{"formula": "InSeBr (indium selenide bromide)", "sg": "#14", "case": "(10-1) surface, from the bulk band edges", "xc": "ML-r2SCAN+rVV10", "conduction band minimum below the vacuum level [eV]": 4.59}
{"formula": "Na1 Sb1 Se2 (4-1-32)", "sg": "#148", "case": "from the bulk band edges", "xc": "ML-HSE06", "conduction band minimum below the vacuum level [eV]": 3.49}
{"formula": "Li2 Nb1 Ta1 Te6 (10-10)", "sg": "#146", "case": "from the bulk band edges", "xc": "ML-HSE06", "conduction band minimum below the vacuum level [eV]": 4.56}
{"formula": "Al1 F6 Fe1 (10-14)", "sg": "#148", "case": "from the bulk band edges", "xc": "ML-r2SCAN+U", "conduction band minimum below the vacuum level [eV]": 7.45}
{"formula": "Al2 Ba2 Mg1 O6 (01-15)", "sg": "#166", "case": "from the bulk band edges", "xc": "ML-HSE06", "conduction band minimum below the vacuum level [eV]": -0.05}
{"formula": "La14MoO24", "sg": "P1", "case": "(231) surface, from the bulk band edges", "xc": "ML-HSE06", "conduction band minimum below the vacuum level [eV]": 1.80}
{"formula": "K2LiVSe4", "sg": "Cmc21", "case": "(010) surface, from the bulk band edges", "xc": "ML-r2SCAN", "conduction band minimum below the vacuum level [eV]": 3.35}
{"formula": "Br4 K1 Sc1 (22-1)", "sg": "#15", "case": "from the bulk band edges", "xc": "ML-HSE06", "conduction band minimum below the vacuum level [eV]": 3.23}
{"formula": "Cs1 Rb1 Te5 (11-1)", "sg": "#8", "case": "from the bulk band edges", "xc": "ML-HSE06", "conduction band minimum below the vacuum level [eV]": 3.35}
{"formula": "H6 Li2 O6 Pb1 (0001)", "sg": "#148", "case": "from the bulk band edges", "xc": "ML-r2SCAN", "conduction band minimum below the vacuum level [eV]": 3.22}
{"formula": "Ge2 Mg6 Si1 (013)", "sg": "#71", "case": "from the bulk band edges", "xc": "ML-r2SCAN", "conduction band minimum below the vacuum level [eV]": 3.14}
{"formula": "B1 Ba1 Nd1 Se4 (001)", "sg": "#11", "case": "from the bulk band edges", "xc": "ML-r2SCAN", "remark": "4f levels left out", "conduction band minimum below the vacuum level [eV]": 1.54}
{"formula": "NaTaO3 (sodium tantalate)", "sg": "#127", "case": "(100) surface, from the bulk band edges", "xc": "ML-r2SCAN", "conduction band minimum below the vacuum level [eV]": 4.21}
{"formula": "Fe1 S14 Si2 Y6 (10-10)", "sg": "#143", "case": "from the bulk band edges", "xc": "ML-HSE06", "conduction band minimum below the vacuum level [eV]": 3.44}
{"formula": "Fe3 O13 P3 Zn1 (001)", "sg": "#11", "case": "from the bulk band edges", "xc": "ML-r2SCAN+U", "conduction band minimum below the vacuum level [eV]": 5.87}
{"formula": "Cd1 Te2 Zn1 (11-21)", "sg": "#156", "case": "from the bulk band edges", "xc": "ML-r2SCAN+rVV10", "conduction band minimum below the vacuum level [eV]": 4.10}